Machine-learning estimates, not calculations

surrogate r²SCAN+rVV10 run on hexagonal TaSi2(0001) with a hexagonal WN(10-10) overlayer finished: interfacial work of separation = 2.41 J/m²
surrogate r²SCAN+rVV10 run on P63/mmc Os(10-10) on R-3m MoB2(01-12) finished: interfacial work of separation = 4.42 J/m²
surrogate r²SCAN+rVV10 run on fcc Co(100) with a hexagonal Pt2Ge(10-11) overlayer finished: interfacial work of separation = 3.59 J/m²
surrogate r²SCAN+rVV10 run on rhombohedral Sb2Te3(0001) with a cubic PrB6(111) overlayer (remark: this method failed a lab check: work of separation) finished: interfacial work of separation = 0.41 J/m²
surrogate r²SCAN+rVV10 run on TaN(10-11) [P-6m2] with a tetragonal TaO2(110) overlayer finished: interfacial work of separation = 2.95 J/m²
surrogate r²SCAN+rVV10 run on hexagonal Zr(10-10) with a tetragonal Hf2Si(001) overlayer finished: interfacial work of separation = 3.6 J/m²
surrogate r²SCAN+rVV10 run on tetragonal InGaAs2(001) [zincblende (100)] with a cubic Cu3Au(100) overlayer (remark: this method failed a lab check: work of separation) finished: interfacial work of separation = 1.88 J/m²
surrogate r²SCAN+rVV10 run on Sb(0001) in contact with cubic perovskite-type SrVO3(110) (remark: this method has passed no lab check, and failed one on pairs that react) finished: interfacial work of separation = 0.37 J/m²
surrogate r²SCAN+rVV10 run on Be(0001) in contact with TiO2(100) (rutile type) (remark: this method failed a lab check: a work of adhesion's change between two substrates) finished: interfacial work of separation = 1.37 J/m²
surrogate r²SCAN+rVV10 run on Ruddlesden-Popper Ba2ZrS4(001) with a β-W(100) overlayer (remark: this method failed a lab check: work of separation) finished: interfacial work of separation = 2.06 J/m²
surrogate r²SCAN+rVV10 run on cubic InP(110) with a tetragonal Ca2ZnN2(001) overlayer finished: interfacial work of separation = 0.71 J/m²
surrogate r²SCAN+rVV10 run on cubic TiPtSn(110) with a trigonal Ta2C(01-11) overlayer (remark: this method failed a lab check: work of separation) finished: interfacial work of separation = 3.11 J/m²
surrogate r²SCAN+rVV10 run on CsCl-type TbZn(111) with a cubic SrMg(100) overlayer finished: interfacial work of separation = 1.74 J/m²
surrogate r²SCAN+rVV10 run on Pnma SrZrO3(010) on F-43m BeTe(110) finished: interfacial work of separation = 1.08 J/m²
surrogate r²SCAN+rVV10 run on tetragonal TaMoN(001) with a hexagonal WC(10-10) overlayer finished: interfacial work of separation = 2.43 J/m²
surrogate r²SCAN+rVV10 run on cubic La2Hf2O7(110) with a sulvanite-type Cu3VSe4(110) overlayer finished: interfacial work of separation = 0.72 J/m²